Machine-learning estimates, not calculations

Q: What does ML-r²SCAN+rVV10 give for a tetragonal lead titanate (210)/orthorhombic strontium zirconate (001) stack?
A: The work of separation is 1.75 J/m².

Q: What does ML-r²SCAN+rVV10 give for a perovskite gadolinium scandate (110)/rhombohedral zinc hexafluorostannate (01-12) stack?
A: The work of separation is 1.51 J/m².

Q: What does ML-r²SCAN+rVV10 give for a hexagonal cobalt(0001)/rhombohedral CaPdF6(01-12) stack (remark: this method failed a lab check: work of separation)?
A: The work of separation is 2.17 J/m².

Task: estimate the ML-r²SCAN+rVV10 result for a tetragonal yttrium tetraboride (001)/antiperovskite Na3OCl(100) stack (remark: this method failed a lab check: work of separation).
Answer: work of separation 3.14 J/m²

Task: estimate the ML-r²SCAN+rVV10 result for a tetragonal tin(110)/rhombohedral boron(11-20) stack (remark: this method failed a lab check: work of separation).
Answer: work of separation 2.31 J/m²

Task: estimate the ML-r²SCAN+rVV10 result for P63/mmc MoS2(0001) on Pnma ThS2(001).
Answer: work of separation 0.4 J/m²

Task: estimate the ML-r²SCAN+rVV10 result for a hexagonal SrAg5(0001)/B2 PrMg(110) stack.
Answer: work of separation 1.84 J/m²

Task: estimate the ML-r²SCAN+rVV10 result for a hexagonal NbAu2(11-20)/pyrite-type palladium diarsenide (100) stack.
Answer: work of separation 2.54 J/m²